Fe2ZnS4 (space group P63/mcm, #193) was studied in ML-r²SCAN, where its B/G equals 2.43.
Within ML-r2SCAN+rVV10, Nb3WSe8 (space group Cm) is found to have a B/G of 1.62.